Values estimated by a neural network for real and hypothetical materials

Al4Zr3C6 (space group R-3m), migration of the Al interstitial, path: the easiest by ML-r²SCAN on a learned potential's paths → diffusion barrier 1.18 eV
Zr3Sr2O8 (space group C2/m), Mg-on-Zr substitution (MgZr) by ML-r²SCAN with HSE06 band edges (remark: further charges may be stable) → transition level ε(0/-) measured from the VBM 1.39 eV
benitoite (TiBaSi3O9) by ML-DFT (r2SCAN) → ε_inf 3.14
Ca2ZrTiSi2O10 (space group P-1), Ga on Ti's site, in the growth that favours it most by ML-r²SCAN with HSE06 band edges (remark: further charges may be stable) → formation energy (EF = Eg/2) 0.54 eV
monolayer SnO on NbN(100) by ML-r²SCAN+rVV10 with HSE06 band edges (remark: this method failed a lab check) → barrier height ΦBn 1.36 eV
Au2RhGd5 (space group Pbam) by ML-DFT (r2SCAN) → unscreened plasma frequency 2.22 eV
Au4Pt7Pd2SrBa4 (space group C2/m) by ML-PBEsol + spin-orbit coupling → resistivity ρ at 300 K 44.9 uOhm cm
Sr0.5Pb0.5Zr0.75Ti0.25O3/Pb0.5Ba0.5SnO3 heterojunction, (001) orientation, at the in-plane lattice constant of BaSnO3 by an ML model of a dielectric-dependent hybrid + spin-orbit coupling (remark: this method failed a lab check) → band offset CBM(Ba0.5Pb0.5SnO3) − CBM(Sr0.5Pb0.5Zr0.75Ti0.25O3) -1.43 eV
Ta (110) contact to 1L ZrSe2 by ML-r²SCAN+rVV10 with HSE06 band edges (remark: this method failed a lab check) → barrier height ΦBn 0.41 eV
CdNdCsTe3 (space group Cmcm) by ML-r²SCAN+rVV10 → hole effective mass mh* 0.52 m_0
Ta3Mo/a-ZrO2 by ML-DFT (r2SCAN) (remark: a learned potential made the glass; this method failed a lab check) → gate electrode EWF 3.96 eV
Zr (space group Im-3m), single platinum impurity atom by ML-DFT (r2SCAN) → heat of solution with respect to the pure elemental solute -1.73 eV
TaSi2 on β-Ga2O3(-201) by ML-DFT (r2SCAN) → specific interfacial energy 0.18 J/m2
Ti2HfB2 (space group Cmmm) by ML-DFT (r2SCAN) → ΔEf -0.66 eV per atom
MgF2 (100) with a ThRh3 (110) overlayer, fit 3 by ML-r²SCAN+rVV10 (remark: this method failed a lab check) → interfacial work of separation 0.73 J/m2
amorphous Ga30Sb9Se42S19 by ML-r²SCAN+D3 (remark: a learned potential made the glass) → per-atom formation energy -0.52 eV per atom